# Machine-learning estimates

With ML-r2SCAN, we obtain for a LaPd5/diamond (110) stack an interface energy of 4.26 J/m2.